According to ML-r2SCAN+rVV10, samarium ytterbium selenide (SmYbSe3) (space group Cmcm) has a θ_Debye of 219 K.

According to ML-r²SCAN, TiV6Sn intermetallic (space group Amm2) has a lowest Drude plasma frequency of 1.77 eV.

According to ML-r2SCAN shifted to the HSE06 gap, Mn7Al8As6H4Cl8O31 (space group C2/m) has a photon energy hν at the 1 per micron onset of direct absorption of 4.91 eV.

According to ML-r2SCAN + SOC, K9Rb3Nb4S8O8 (space group C2/m) has a SOC-induced valence-band spin splitting of 0.00 meV.